Predictions of a model fitted to DFT for possibly hypothetical materials (not calculations).

Na6Cd2Al2TiSnO12 [C2], (10-1) surface / ML-DFT-r2SCAN / VBM depth below vacuum 4.75 eV